Estimated by a model fitted to DFT

hexagonal Tb(0001) on hexagonal close-packed Os(0001)
functional: ML-r²SCAN+rVV10
ideal work of separation (W_sep): 4.18 J/m^2

CsCl-type HoRh(111) on D019 Ti3Al(0001)
functional: ML-r²SCAN+rVV10
ideal work of separation (W_sep): 3.91 J/m^2

P63/mmc Sr(10-11) on R-3 Y6WO12(11-20)
functional: ML-r²SCAN+rVV10
remark: this method failed a lab check: work of separation
ideal work of separation (W_sep): 1.23 J/m^2

cubic BaSnO3(110) on orthorhombic ZrGeTe4(010)
functional: ML-r²SCAN+rVV10
ideal work of separation (W_sep): 0.46 J/m^2

cubic Ir(100) on B2 YbIn(111)
functional: ML-r²SCAN+rVV10
ideal work of separation (W_sep): 3.8 J/m^2

orthorhombic GdAlO3(001) on orthorhombic perovskite LaCrO3(001)
functional: ML-r²SCAN+rVV10
ideal work of separation (W_sep): 3.45 J/m^2

cubic AlAs(110) on tetragonal CuGaSe2(101)
functional: ML-r²SCAN+rVV10
ideal work of separation (W_sep): 0.72 J/m^2

tetragonal PbTiO3(100) on tetragonal Cu2CdSnS4(001)
functional: ML-r²SCAN+rVV10
ideal work of separation (W_sep): 0.84 J/m^2